Approximate values from a learned model for possibly hypothetical materials (not first-principles results).

ML-r²SCAN+rVV10 gives a (010) slab of Ti2Th4SiI12 [No. 2] a surface energy γ of 0.17 J m⁻². ML-r²SCAN gives the (001) surface of YMg5Sb9Se9O11 [P1] a surface energy γ of 0.21 J m⁻². ML-r²SCAN gives the (013) surface of CaHfO3 [Imma] a surface energy γ of 1.40 J m⁻². ML-r²SCAN predicts that the (110) surface of Nb4Al11Si3N18 [Pm-3m] has a surface energy γ of 1.83 J m⁻². ML-r²SCAN predicts that a (001) slab of Nb15MgB16 [No. 35] has a surface energy γ of 3.12 J m⁻². ML-r²SCAN+rVV10 predicts that a (20-1) slab of K3Sc2UTe6 [No. 12] has a surface energy γ of 0.44 J m⁻². ML-r²SCAN predicts that a (110) slab of cadmium silicon diphosphide [No. 29] has a surface energy γ of 0.74 J m⁻². ML-r²SCAN predicts that a (101) slab of Hf6Ge2N [No. 12] has a surface energy γ of 2.03 J m⁻².